| compound | space group | functional | estimated direct gap Eg^dir [eV] |
|---|---|---|---|
| Nb3Ti2Te5 | I-43m | ML-r²SCAN+rVV10 | 0.38 |
| KCuCO3 | P-62m | ML-r2SCAN meta-GGA | 2.19 |
| Li₃USn₂S₆ | C2/m | ML-HSE06 hybrid DFT | 1.51 |
| Na₃Ni₂F₇ | I4/mmm | ML-r²SCAN+U | 5.12 |
| Cs₂K₂CdAs₂ | R3̄m | ML-HSE06 hybrid DFT | 1.36 |
| CdClF | P4/n | ML-HSE06+D3 | 4.53 |
| Ca(SeH)I | P6₃mc | ML-HSE06 hybrid DFT | 4.65 |
| AuInCl₄ | I4̄ | ML-HSEsol | 2.82 |
| K₄Ba₃Mg₄Ag₆P₂₀ | P3̄m1 | ML-HSE06 hybrid DFT | 1.15 |
| PdRuO3 | P321 | ML-r²SCAN+U | 0.45 |
| Ca₂InAt₂I₃ | P3̄1c | ML-HSE06 hybrid DFT | 3.25 |
| Sc₁₁Ga₂₀NbO₄₈ | F222 | ML-HSE06 hybrid DFT | 2.27 |
| Mn5H7N3O4 | P-1 | ML-HSE06 hybrid DFT | 2.30 |
| PbMnF₆ | Fm3̄m | ML-HSE06 hybrid DFT | 3.73 |
| K₃AlRu₂Si₂O₁₂ | I4₁/acd | ML-HSE06 hybrid DFT | 2.32 |
| NiCoV₄O₈ | F4̄3m | ML-r2SCAN meta-GGA | 0.36 |